{"formula": "Si0.5Ti0.19Sr0.17Al0.14O1.76 glass", "xc": "ML-r2SCAN+rVV10", "remark": "a learned potential made the glass", "modulus of elasticity [GPa]": 72}
{"formula": "cubic TiRu(100) on a rhombohedral Ga2O3(01-12) substrate", "xc": "ML-r2SCAN+rVV10 with HSE06 band edges", "remark": "this method failed a lab check", "electron barrier height [eV]": 0.62}